ML-r2SCAN meta-GGA gives the ZrCu5–Si(110) interface an energy per unit interface area of 0.42 J m⁻².
ML-r2SCAN meta-GGA predicts that Y2Rh3ZnGa4 (P-4m2) has a predicted electronic band gap of 0.00 eV.